Task: estimate the ML-HSE06 hybrid DFT result for Ga₂TeS₂ (I4₁md).
Answer: electronic contribution to the dielectric constant 5.7

Task: estimate the ML-r2SCAN meta-GGA result for BaSc₂F₈ (I422).
Answer: ion-clamped dielectric constant (r²SCAN) 2.4

Task: estimate the ML-HSE06 hybrid DFT result for Ca₁₀Mn₃Nb₅V₂O₃₀ (Pc).
Answer: electronic contribution to the dielectric constant 4.5

Task: estimate the ML-r2SCAN meta-GGA result for Hg₄B₆O₁₂S (P2₁).
Answer: ion-clamped dielectric constant (r²SCAN) 4.1

Q: What does ML-HSEsol give for AgMgAsS₃ (P2₁3)?
A: The electronic contribution to the dielectric constant is 5.5.

Q: What does ML-r2SCAN+U give for ScIn₃Ni₂O₁₀ (C2/c)?
A: The electronic contribution to the dielectric constant is 7.5.

Task: estimate the ML-HSE06 hybrid DFT result for Fr₂AgCuF₆ (P1).
Answer: electronic contribution to the dielectric constant 3.1

Q: What does ML-r2SCAN meta-GGA give for lead(II) oxide (PbO) (P4₂/mcm)?
A: The ion-clamped dielectric constant (r²SCAN) is 5.8.

Task: estimate the ML-r2SCAN meta-GGA result for Ba₃Se₂O₉ (P6₃/mmc).
Answer: electronic contribution to the dielectric constant 3.5

Task: estimate the ML-r2SCAN meta-GGA result for YMnCuHgSe₄ (P1̄).
Answer: ion-clamped dielectric constant (r²SCAN) 9

Task: estimate the ML-r2SCAN meta-GGA result for Ca₃As₄P₆ (P222₁).
Answer: ion-clamped dielectric constant (r²SCAN) 10

Q: What does ML-r2SCAN meta-GGA give for Ca₃(BS₃)(PS₄) (Cm)?
A: The electronic contribution to the dielectric constant is 4.6.

Task: estimate the ML-r2SCAN and r2SCAN+rVV10 result for Ca6In4Te8Se3S (Imm2).
Answer: electronic contribution to the dielectric constant 7.2

Q: What does ML-HSE06 hybrid DFT give for KLaTe₂ (R3̄m)?
A: The electronic contribution to the dielectric constant is 5.6.

Q: What does ML-HSE06 hybrid DFT give for CrTa₂O₅N (Pmn2₁)?
A: The electronic contribution to the dielectric constant is 5.7.

Task: estimate the ML-r2SCAN meta-GGA result for MoTe₁₅O₄₈ (R3̄).
Answer: ion-clamped dielectric constant (r²SCAN) 4.7